Surrogate-model predictions

HfO2 (space group P21/c), As migration by the interstitial mechanism, monoclinic, charge +5 | surrogate r²SCAN | migration barrier 2.83 eV
3C-silicon carbide (space group F-43m, #216), pair made of a Sr-on-Si substitution and a Sb-on-C substitution (Sr_Si–Sb_C) | ML-predicted HSE (remark: shallow levels aren't counted) | ε(+1/+2) − Ev 0.15 eV